Task: estimate the ML-HSE06 + spin-orbit coupling result for the MgZnO (Mg fraction 0.25)/InGaN (In fraction 0.25) heterojunction, coherently strained to (0001)-oriented GaN (remark: this method failed a lab check).
Answer: band offset VBM(first layer) − VBM(second layer) -0.37 eV

Q: What does ML-HSE06 + spin-orbit coupling give for In0.25Ga0.75As/Hg0.0625Mg0.9375S on GaAs(001) (remark: this method failed a lab check)?
A: The band offset VBM(first layer) − VBM(second layer) is 2.32 eV.